Machine-learning estimates:

According to ML-r2SCANh, MgSnP2 [I-42d] has a static dielectric constant of 10. According to ML-r2SCAN+rVV10 with HSE06 band edges, the SrHfO3(001)–Zr(0001) interface has an electron barrier of 1.0 eV. At the ML-r2SCAN on a learned potential's paths level, rhodium hopping between interstitial positions in Y2Rh2Sn [C2/c, no. 15] (path: the easiest) shows a migration barrier of 0.7 eV. According to ML-r2SCAN+rVV10, PrB2O4Cl [P-1, no. 2] has a bulk modulus of 85 GPa. According to ML-r²SCAN, La2ZrO5 [Pnma, no. 62] has a static dielectric constant of 23. According to ML-r2SCAN+rVV10, Fm-3m Au(110) on Pnma CaSnO3(001), fit 2 (remark: this method failed a lab check) has a work of separation of 1.1 J/m². According to ML-HSE06 on a learned potential's paths, Y migration by the vacancy mechanism in YVS4 [I-43d] (charge: 3, path: the easiest) has a migration barrier of 1.3 eV. According to ML-r2SCAN+rVV10 with HSE06 band edges, the point defect Ca_Mg in CaMg2As2 [P-3m1, no. 164] (at the chemical potential limit most favorable to the defect) (remark: further charges may be stable) has a formation energy with Fermi level in mid gap of 0.6 eV. According to ML-r²SCAN, U2Co3Si [P63/mmc] has a shear modulus of 87 GPa. At the ML model of a dielectric-dependent hybrid + SOC level, the Ba0.5Sr0.5Ti0.5Ge0.5O3/NaSbO3 interface grown on KTaO3(001) (remark: this method failed a lab check) shows an electron barrier from the first layer into the second of -2.3 eV. According to ML-r2SCANh, LiHCl2 [P21/c, no. 14] (remark: without LO-TO splitting) has a highest zone-center phonon of 1609 cm-1. At the ML-r²SCAN level, the neutral point defect Va_O in BaNiP2O7 [P21/c, no. 14] (in the oxygen-rich limit) shows a formation energy of 4.5 eV.